In2Ge2O5 (C2/m) by ML-r2SCAN+rVV10 -> bulk/shear modulus ratio 1.89
VS6F2 (P-1, No. 2) by ML-r2SCAN+rVV10 -> bulk/shear modulus ratio 1.77
Ni9OsSi2 (R3c, No. 161) by ML-DFT (r2SCAN) -> bulk/shear modulus ratio 2.46
NaCr(NH3)6(ClO4)2Cl2 (R-3) by ML-r2SCAN+U+rVV10 -> bulk/shear modulus ratio 2.46
ScLa8 (I4/mmm, No. 139) by ML-DFT (r2SCAN) -> bulk/shear modulus ratio 1.60
Ag7In4Y5Sr (P-62m, No. 189) by ML-DFT (r2SCAN) -> bulk/shear modulus ratio 2.38
GaInBa2O5 (Imma, No. 74) by ML-DFT (r2SCAN) -> bulk/shear modulus ratio 2.10
Al6Ru5Mg (Immm, No. 71) by ML-DFT (r2SCAN) -> bulk/shear modulus ratio 1.66
Si11H7Co2N3O7 (P-1, No. 2) by ML-r2SCAN+rVV10 -> bulk/shear modulus ratio 1.68
Al2ZnPd3 (P4_122, No. 91) by ML-DFT (r2SCAN) -> bulk/shear modulus ratio 3.28
Ti3Ge2Bi (Immm, No. 71) by ML-DFT (r2SCAN) -> bulk/shear modulus ratio 1.85
Ba2CaMnGa2F14 (C2/c) by ML-DFT (r2SCAN) -> bulk/shear modulus ratio 2.21